ML-r2SCAN+rVV10 gives CdIrBr6 in bilayer form (remark: this method failed a lab check) a work of separation of 0.242 J/m².
ML-r²SCAN predicts that the (011) Ni7Pt3 surface (Pmm2, no. 25) has a work function of 4.76 eV.
ML-r²SCAN gives Zn3Y on a-Al2O3 (remark: a learned potential made the glass) a unrelaxed work of separation of 2.03 J/m².
ML-r2SCAN with hybrid band edges gives a-Sc0.8Al0.2O1.29N0.14 on a 4H-SiC substrate (remark: a learned potential made the glass; this method failed a lab check) an electron barrier of 0.63 eV.
ML-r2SCAN+rVV10 with HSE06 band edges gives the VSe2/1L α-In2Se3 (tetrahedral In down) junction (remark: this method failed a lab check) an electron barrier of 1.12 eV.
ML-r²SCAN predicts that Sr4Ag3Au (Pmm2, no. 25) has an estimated band gap of 0.00 eV.
ML-r2SCAN+rVV10 with HSE06 band edges gives the Al2O3(0001) (corundum structure)–Ga(010) interface an electron barrier of 4.88 eV.
ML-r2SCAN with HSE06 band edges gives Pt2Sn3 on c-BN(001) (remark: this method failed a lab check) an electron barrier of 3.27 eV.